Surrogate-model predictions

- baddeleyite-type HfO2, iron on the hafnium site next to tin in place of one hafnium atom: surrogate HSE06 (remark: shallow levels aren't counted) -1/-2 thermodynamic level below the CBM 2.33 eV